Formula & Space group & Case & Theory & Remark & Result \\
\hline
Sr & Fm-3m & dilute Hf solute & ML-r2SCAN & - & heat of solution from its element 1.6 eV \\
RhPb$_2$ on top of In$_2$AsP(110) & - & - & ML-r2SCAN & - & interface energy 0.5 J/m² \\
nickel iron vanadium oxide NiFeV$_4$O$_{12}$ & No. 5 & - & ML-r²SCAN+U & without LO-TO splitting & top optical phonon 972 cm-1 \\
VCoSi on top of AlGaN$_2$(0001) & - & - & ML-r²SCAN with HSE06 band edges & this method failed a lab check & electron barrier 1.3 eV \\
BaSiWO6 & Pnma & - & ML-r2SCAN & - & shear modulus 50 GPa \\
Ca$_7$O$_6$S & No. 148 & - & ML-r2SCAN & - & mean linear thermal expansion at 300 K 12 ppm/K \\
TaSi2 & P6422 & Si and Ta on each other's sites, charge: 0 & ML-r2SCAN & - & energy to exchange two nearby atoms 4.9 eV \\
a-ZnO/InAs & - & - & ML-r²SCAN with hybrid band edges & a learned potential made the glass; this method failed a lab check & electron barrier 0.9 eV \\
PdBi$_2$ on top of 4H-SiC(000$\bar{1}$) & - & - & ML-r2SCAN & - & interface energy 1.4 J/m² \\
SiGeTe & No. 129 & (001) face & ML-RPBE & - & adsorption energy of CH3 by RPBE 1.5 eV \\
Cmc21 Mg2PN3(100) on Fm-3m YN(100) & - & - & ML-r²SCAN+rVV10 with HSE06 band edges & - & valence offset (film less substrate) -0.7 eV \\
a-Lu$_{0.8}$Sc$_{0.2}$O$_{1.5}$/GaAs & - & - & ML-r²SCAN with hybrid band edges & a learned potential made the glass; this method failed a lab check & electron barrier 1.9 eV \\
a-Ge$_{13.2}$Si$_{12.5}$Al$_{3.9}$W$_{3.3}$O$_{67.1}$ & - & - & ML-r²SCAN+rVV10 & a learned potential made the glass & formation energy -2.4 eV/atom \\
Sc$_2$Se$_2$S & No. 70 & - & ML-HSE06 & - & predicted band gap 1.5 eV \\
monolayer SnS on AuIn2(111) & - & - & ML-r²SCAN+rVV10 & - & unrelaxed work of separation 0.6 J/m² \\
a-Hf$_{31.8}$Nb$_{1.3}$O$_{66.9}$ & - & - & ML-r²SCAN with HSE06's shift & a learned potential made the glass; this method failed a lab check & predicted Tauc gap 4.8 eV \\